A fitted model's guesses (not calculations):

ML-HSE06 predicts that a Pu-site vacancy (VPu) in monoclinic Li3Sc2PuS6 [No. 12] (remark: further charges may be stable) has a transition level below conduction band (0/-1) of 1.54 eV.

ML-r²SCAN gives tetragonal Ca2Pd4Sr3 [No. 119] an interband ε2 (3 eV) of 7.07.

ML-r²SCAN predicts that trigonal PtAu6Ga10 [No. 162] has a reflectance (550 nm) of 69.7 %.

ML-r²SCAN gives hexagonal GdNiPb [No. 194] an estimated band gap with spin-orbit coupling of 0.00 eV.

ML-r²SCAN predicts that tetragonal InAl3Sb4 [No. 121] (calculated at 300 K) has a median lifetime (heat carriers) of 162 ps.

ML-r²SCAN predicts that trigonal Sr3Bi2ScO9 [No. 164] has an elastic constant (C12) of 85 GPa.

ML-r²SCAN predicts that the (10-12) face of hexagonal Cu4PtAl5 [No. 191] has a tensile surface stress averaged over directions of 1.68 N/m.

ML-HSEsol predicts that triclinic LaY3Hf2Ti2N10 [No. 1] has an estimated least direct gap of 1.79 eV.

ML-r²SCAN predicts that cubic MgCr4S8 [No. 216] has a permittivity at 633 nm (ε1) of 7.4.

ML-r²SCAN+rVV10 predicts that Hg3In2P4 [Pnnm] has a Debye temperature of 211 K.

ML-r²SCAN gives Te2Co2AlB4 [Immm] a lead of parallel spins over the best other order of -6 meV per magnetic atom.

ML-r²SCAN predicts that rhombohedral SrIrFe2 [No. 160] has a permittivity at 633 nm (ε2) of 16.1.